Learned estimates of DFT results for materials that may not exist

NdScMn$_2$O$_7$ in Fd-3m, no. 227 by ML-r2SCAN+rVV10 → modulus of elasticity 312 GPa
ZrBa$_2$Si$_6$ in C2/m, no. 12 by ML-DFT (r2SCAN) → modulus of elasticity 96 GPa
CaTa6As6 in P6/mmm by ML-DFT (r2SCAN) → modulus of elasticity 212 GPa
Y2Mn2O7 in Fd-3m by ML-r2SCAN+U → modulus of elasticity 307 GPa
RbC4O2N2H3Se in C2/m by ML-DFT (r2SCAN) → modulus of elasticity 17.4 GPa
Bi3B5SiO14 in P3 by ML-DFT (r2SCAN) → modulus of elasticity 162 GPa
VY3W4 in Immm by ML-DFT (r2SCAN) → modulus of elasticity 133 GPa
Li$_3$Te$_4$As$_3$S$_2$ in R-3m, no. 166 by ML-r2SCAN+rVV10 → modulus of elasticity 58 GPa
GdAg2Si2 in I4/mmm by ML-DFT (r2SCAN) → modulus of elasticity 150 GPa
Zr$_3$Zn$_2$As in P-6m2, no. 187 by ML-DFT (r2SCAN) → modulus of elasticity 135 GPa
Cu$_5$SrPt$_2$O$_8$ in Immm, no. 71 by ML-r2SCAN+U → modulus of elasticity 105 GPa
CaSc2BiTe2 in Immm by ML-r2SCAN+rVV10 → modulus of elasticity 83 GPa
Sr$_2$Ca$_{15}$Pb$_3$O$_{20}$ in R-3m, no. 166 by ML-DFT (r2SCAN) → modulus of elasticity 159 GPa
LaRh in Cmcm by ML-DFT (r2SCAN) → modulus of elasticity 54 GPa
N$_4$Mo in I4/m, no. 87 by ML-DFT (r2SCAN) → modulus of elasticity 127 GPa
CuMnCoPt in F-43m, no. 216 by ML-DFT (r2SCAN) → modulus of elasticity 175 GPa